At the ML-r2SCAN+rVV10 level, the (110) surface plane of sodium tin trichloride [Pm-3m] shows an ionisation energy of 5.93 eV.
According to ML-DFT (r2SCAN), the (100) surface plane of delta-yttrium disilicate [Pnma] has an ionisation energy of 7.23 eV.
At the ML-DFT (r2SCAN) level, the (100) surface plane of strontium pyrotantalate [Cmcm] shows an ionisation energy of 5.15 eV.
According to ML-r2SCAN+rVV10, the (11-1) surface plane of indium germanate [C2/c] has an ionisation energy of 7.74 eV.